Machine-learning estimates, not calculations

We ran ML-predicted r2SCAN+rVV10 on the Ru(0001)/hexagonal NbN(10-11) interface and found that its work of separation is 4.41 J/m².
We ran ML-predicted r2SCAN+rVV10 on the HfSe₃(001)/BaF₂(110) interface and found that its work of separation is 0.25 J/m².
When the Pt(100)/TeO₃(01-12) interface is calculated with ML-predicted r2SCAN+rVV10 (remark: this method failed a lab check: work of separation), the work of separation is 2.38 J/m².
When the Al(110)/LuTaO₄(010) interface is calculated with ML-predicted r2SCAN+rVV10 (remark: this method failed a lab check: work of separation), the work of separation is 0.8 J/m².
We ran ML-predicted r2SCAN+rVV10 on the Zr₉S₂(001)/TaAs(001) interface and found that its work of separation is 4.49 J/m².
When the YIr₂(100)/LaBO₃(100) interface is calculated with ML-predicted r2SCAN+rVV10 (remark: this method failed a lab check: work of separation), the work of separation is 1.38 J/m².
We ran ML-predicted r2SCAN+rVV10 on P-62m Pd2Ge(11-21) on Pnma GeS(100) (remark: this method failed a lab check: work of separation) and found that its work of separation is 0.86 J/m².
We ran ML-predicted r2SCAN+rVV10 on the LaRu₂(100)/Ca₄Sb₂O(001) interface (remark: this method failed a lab check: work of separation) and found that its work of separation is 1.38 J/m².
We ran ML-predicted r2SCAN+rVV10 on the Pr₂O₂Te(103)/CdZnTe₂(112) [zincblende (110)] interface and found that its work of separation is 0.57 J/m².
When Pm-3m ThTe(110) on C2221 Y3TaO7(100) is calculated with ML-predicted r2SCAN+rVV10 (remark: this method failed a lab check: work of separation), the work of separation is 1.52 J/m².
We ran ML-predicted r2SCAN+rVV10 on P6/mmm MgB2(10-11) on F-43m BN(110) (remark: this method failed a lab check: work of separation) and found that its work of separation is 1.14 J/m².
We ran ML-predicted r2SCAN+rVV10 on the Bi₂S₃(100)/Bi₂SiO₅(110) interface and found that its work of separation is 0.44 J/m².